Values estimated by a neural network for real and hypothetical materials

ML-r2SCAN+rVV10 run on TaSe₃(001) [P2₁/m]/Nb₃Te(100) [Pm-3n] interface (remark: this method failed a lab check) finished: work of separation W_sep = 2.22 J m⁻²
ML-r2SCAN+rVV10 run on MoSe₂(0001) [P6₃/mmc]/MgB₇(001) [Imma] interface (remark: this method failed a lab check) finished: work of separation W_sep = 0.70 J m⁻²
ML-r2SCAN+rVV10 run on CaCrO₄(110) [I4₁/amd]/Cu₂HgSiTe₄(001) [I-42m] interface (remark: this method failed a lab check) finished: work of separation W_sep = 0.36 J m⁻²
ML-r2SCAN+rVV10 run on Cu₂GeTe₃(010) [Imm2]/Mg(10-10) [P6₃/mmc] interface (remark: this method failed a lab check) finished: work of separation W_sep = 1.11 J m⁻²
ML-r2SCAN+rVV10 run on Zr₂InN(0001) [P6₃/mmc]/Sc₂C(0001) [P-3m1] interface, lattice match 2 (remark: this method failed a lab check) finished: work of separation W_sep = 3.23 J m⁻²
ML-r2SCAN+rVV10 run on InBi(001) [P4/nmm]/LaOCl(001) [P4/nmm] interface (remark: this method failed a lab check) finished: work of separation W_sep = 0.25 J m⁻²
ML-r2SCAN+rVV10 run on Fm-3m Ca(111) on P4/mbm YB4(100) (remark: this method failed a lab check) finished: work of separation W_sep = 2.32 J m⁻²
ML-r2SCAN+rVV10 run on Y₅Si₃(0001) [P6₃/mcm]/NaF(100) [Fm-3m] interface (remark: this method failed a lab check) finished: work of separation W_sep = 0.66 J m⁻²
ML-r2SCAN+rVV10 run on Au(111) [Fm-3m]/AlWO₄(20-1) [C2/m] interface (remark: this method failed a lab check) finished: work of separation W_sep = 0.63 J m⁻²
ML-r2SCAN+rVV10 run on V₃Si(100) [Pm-3n]/GaP(110) [F-43m] interface (remark: this method failed a lab check) finished: work of separation W_sep = 2.77 J m⁻²
ML-r2SCAN+rVV10 run on Cs(110) [Im-3m]/Ru(10-10) [P6₃/mmc] interface (remark: this method failed a lab check) finished: work of separation W_sep = 1.33 J m⁻²
ML-r2SCAN+rVV10 run on PbF₂(111) [Fm-3m]/KNdTe₂(0001) [R-3m] interface (remark: this method failed a lab check) finished: work of separation W_sep = 0.36 J m⁻²
ML-r2SCAN+rVV10 run on C(0001) [P6₃/mmc]/In₆S₇(100) [P2₁/m] interface (remark: this method failed a lab check) finished: work of separation W_sep = 0.23 J m⁻²
ML-r2SCAN+rVV10 run on Tc(0001) [P6₃/mmc]/InGaZnO₄(11-20) [R3m] interface (remark: this method failed a lab check) finished: work of separation W_sep = 1.98 J m⁻²
ML-r2SCAN+rVV10 run on Fe(110) [Im-3m]/TiAl(101) [P4/mmm] interface (remark: this method failed a lab check) finished: work of separation W_sep = 4.52 J m⁻²
ML-r2SCAN+rVV10 run on Ti₃Al(0001) [P6₃/mmc]/GeO₂(10-10) [P3₁21] interface (remark: this method failed a lab check) finished: work of separation W_sep = 4.11 J m⁻²